At the ML-r2SCAN meta-GGA level, ScRbH$_2$As$_2$O$_8$ [#15] shows an elastic constant C$_{66}$ of 26.2 GPa. According to ML-r2SCAN meta-GGA, Mn$_{10}$Zn$_3$AgGe$_3$W$_6$ [#1] has an elastic constant C$_{66}$ of 88.9 GPa. According to ML-r2SCAN meta-GGA, intermetallic Sc$_6$Rh$_5$In [#71] has an elastic constant C$_{66}$ of 48.2 GPa. At the ML-r2SCAN meta-GGA level, V$_4$Rb$_9$Fr$_3$S$_{12}$O$_4$ [#15] shows an elastic constant C$_{66}$ of 8.8 GPa.